| formula | space group | system | functional | remark | result |
|---|---|---|---|---|---|
| amorphous As59Y41 oxide | - | - | ML-r2SCAN meta-GGA | a learned potential made the glass | formation energy -2.6 eV/atom |
| Au4As3Se | I-42m, tetragonal | - | ML-r²SCAN+rVV10 | - | shear modulus 10 GPa |
| BaCaCu2As2 | P-3m1, trigonal | (10-10) surface | ML-r2SCAN meta-GGA | - | surface energy 0.9 J/m² |
| RuW deposited on a-ZrO2 | - | - | ML-r2SCAN meta-GGA | a learned potential made the glass; this method failed a lab check | effective work function 4.2 eV |